monoclinic Ni7 P4 Ti3 in C2/m / ML-r²SCAN / elastic constant C12: 149 GPa